Properties predicted by machine learning (not first-principles results)

Formula & Theory & Remark & Predicted Tauc gap [eV] \\
\hline
glassy Al$_2$O$_3$-Ta$_2$O$_5$-Sc$_2$O$_3$ (molar ratio 54:39:7) & ML-r²SCAN with HSE06's shift & a learned potential made the glass; this method failed a lab check & 4.96 \\
glassy HfO$_2$-TiO$_2$-Al$_2$O$_3$-ZrO$_2$ (molar ratio 71.6:16.8:5.3:6.3) & ML-r²SCAN with HSE06's shift & a learned potential made the glass; this method failed a lab check & 4.35 \\